Q: What does ML-r²SCAN give for a neutral indium vacancy (V_{In}) in trigonal Ga₂In₃ (space group P3̄m1, no. 164) (indium-rich environment)?
A: The formation energy is 0.2 eV.

Task: estimate the ML-r2SCAN+rVV10 result for a (011)-oriented surface of monoclinic Ba₁₂Sn₇BiSb₁₄ (space group Pm, no. 6).
Answer: E_surf 0.5 J/m²

Task: estimate the ML-r²SCAN result for a (112̄)-oriented surface of monoclinic Y₃Pd₄Zn₂ (space group C2/m, no. 12).
Answer: workfunction 3.5 eV

Task: estimate the ML-r²SCAN result for monoclinic Ir₂Be₉ (space group P2₁/c, no. 14).
Answer: modulus of rigidity 112 GPa

Q: What does ML-r²SCAN give for a neutral arsenic vacancy (V_{As}) in monoclinic LaSiAs₂P (space group P2₁, no. 4) (arsenic-rich environment)?
A: The formation energy is 1.8 eV.

Task: estimate the ML-r2SCAN+rVV10 result for cubic Li₂S(111) on tetragonal CdZnTe₂(100) [zincblende (110)] (remark: this method failed a lab check).
Answer: ideal work of separation 0.2 J/m²

Q: What does ML-r²SCAN give for a BeAl/a-ZrO₂ gate stack (remark: a learned potential made the glass; this method failed a lab check)?
A: The effective work function (EWF) is 3.7 eV.

Task: estimate the ML-r2SCAN+rVV10 result for Ir(001) on CaF2(111) (fluorite structure) (remark: this method failed a lab check).
Answer: ideal work of separation 0.5 J/m²

Task: estimate the ML-r²SCAN result for a largely disordered SrW/a-HfO₂ gate stack (remark: a learned potential made the glass).
Answer: unrelaxed W_sep 3.1 J/m²

Q: What does ML-DD-RSH-CAM give for a nitrogen antisite on the cadmium site (N_{Cd}) in orthorhombic ZnCdC₂N₄ (space group F222, no. 22) (remark: further charges may be stable)?
A: The acceptor ionization energy (0/-) is 2.2 eV.

Task: estimate the ML-r2SCAN with hybrid band edges result for a-Si₀.₇Lu₀.₃O₁.₈₅ on top of GaN (remark: a learned potential made the glass; this method failed a lab check).
Answer: conduction band discontinuity (Si₀.₇Lu₀.₃O₁.₈₅ minus GaN) 3.3 eV

Q: What does ML-r2SCAN+rVV10 give for a (101̄0)-oriented surface of trigonal GeSe (space group P3̄m1, no. 164)?
A: The VBM depth below vacuum is 4.6 eV.